* Ti2Ni2GePb (space group #122): ML-r2SCAN predicted bandgap 0.56 eV
* YInS3 (space group #19): ML-HSE06 high-frequency dielectric constant ε_∞ 6.54
* Ni2B on AlGaN2(10-10): ML-r2SCAN with HSE06 band edges (remark: this method failed a lab check) Schottky barrier Φ_n 1.79 eV
* GeSeS (space group P21/c), Dy on Ge's site: ML-HSE06 (remark: further charges may be stable; 4f levels left out) trap level E_t − E_v (0/1-) 0.85 eV